Cu3FeRh4O9 (R3m), at 300 K by ML-r2SCAN+U → isotopically pure lattice thermal conductivity 27.7 W/m-K
Cd9Ga4Hg3Se18 (P-43m), at 300 K by ML-r2SCAN+rVV10 → isotopically pure lattice thermal conductivity 1.00 W/m-K
Tl2Al2GeTe4 (P-1), temperature: 300 by ML-r2SCAN+rVV10 → Tr(κL)/3 of the isotopically pure material at 300 K (BTE, r2SCAN functional) 0.44 W/m-K
Na4Ga4Te3S2 (C2/c), at 300 K by ML-r2SCAN+rVV10 → isotopically pure lattice thermal conductivity 1.17 W/m-K
La2W4O15 (P2_1/c), at 300 K by ML-r2SCAN → isotopically pure lattice thermal conductivity 1.06 W/m-K
YScTe2Se2 (P2_1) by ML-r2SCAN → Tr(κL)/3 of the isotopically pure material at 300 K (BTE, r2SCAN functional) 0.84 W/m-K
Ra2ZrO4 (I4/mmm), at 300 K by ML-r2SCAN → isotopically pure lattice thermal conductivity 3.8 W/m-K
La3PrSn4O14 (R-3m), temperature: 300 by ML-r2SCAN → Tr(κL)/3 of the isotopically pure material at 300 K (BTE, r2SCAN functional) 4.5 W/m-K